Machine-learning estimates, not calculations

formula & space group & system & theory & migration barrier [eV] \\
\hline
3C-SiC & F-43m & Ti–vacancy pair moving on the C sublattice, net charge 0 & ML-predicted HSE & 5.36 \\